Predictions of a model fitted to DFT for materials that may not exist (not simulated directly):

Within ML-r2SCAN, the (100) surface of KCdAsO4 in Pnma is found to have an ionization potential (IP) of 5.5 eV.
Within ML-r2SCAN+rVV10, 83.5Al₂O₃–16.5HfO₂ glass (mol%) (remark: a learned potential made the glass) is found to have a density of 4.0 g/cm^3.